Estimated by a model fitted to DFT

crystal  theory  work of separation [J/m²]
cubic MgTe2(100) deposited on orthorhombic CsCuO(100)  ML-r²SCAN+rVV10  0.5
trigonal PtSe2(0001) deposited on cubic ZrRu(110)  ML-r²SCAN+rVV10  2.2